ML-r²SCAN gives amorphous Si–Mg–Al–O (22.1 at.% Si, 9.4 at.% Mg, 6 at.% Al and 62.5 at.% O) (remark: a learned potential made the glass) an estimated E_gap (incl. tail states) of 4.40 eV. ML-r2SCAN+U predicts that Pb₁₆Mo₁₅O₄₂(SO₆) (P1̄) has an estimated energy band gap of 1.20 eV. ML-r2SCAN+rVV10 predicts that 1L-Bi₂Se₃ supported on Rh(110) has an unrelaxed W_sep of 3.55 J m⁻². ML-HSE predicts that the (112̄0) face of BaSrF₆ (R3̄m) (from the bulk band edges) has an IP of 9.42 eV. ML-r2SCAN+rVV10 with HSE06 band edges gives Fd-3m YRh2(100) on Pnma SrCaSi(100) (remark: this method failed a lab check) an n-SBH of 0.28 eV. ML-r²SCAN predicts that the (010) face of La₄BiMoRhO₁₂ (P2₁/c) (from the bulk band edges) has an IP of 4.74 eV. ML-r²SCAN predicts that BaLa8Ir5 (I4/m) has a plasma energy of 2.12 eV. ML-r2SCAN+rVV10 gives Nb3SBr7 (P3m1) (remark: without LO-TO splitting) a highest phonon wavenumber at q = 0 (without LO–TO splitting) of 428 1/cm. ML-r2SCAN with hybrid band edges gives 1L-MoS₂ with a Ti₀.₇Al₀.₃O₁.₅₉N₀.₁₈ overlayer (remark: a learned potential made the glass; this method failed a lab check) a conduction band discontinuity (Ti₀.₇Al₀.₃O₁.₅₉N₀.₁₈ minus MoS₂) of 0.67 eV. ML-r²SCAN gives α-Ga₂O₃(112̄0) with a MoN overlayer an interfacial energy of -3.14 J m⁻². ML-r²SCAN gives NaLiHgO2 (Cccm) a valence-band hole effective mass of 2.43 m_e. ML-r²SCAN predicts that ZnH₄As₂O₈ (Fdd2) has an estimated energy band gap of 4.27 eV. ML-r²SCAN predicts that In4Ga2Te3Pd4Rh4 (Immm) has a modulus of rigidity (G) of 35.9 GPa. ML-HSE gives BaZn3(NH2)3F5 (P1) an enthalpy of formation of -1.47 eV atom⁻¹. ML-r²SCAN predicts that amorphous N78Ir15Au7 (remark: a learned potential made the glass) has an E_form of 0.10 eV atom⁻¹. ML-HSE predicts that Ca₂FeInPO₃ (P4/nmm) has an average electron effective mass of 0.64 m_e.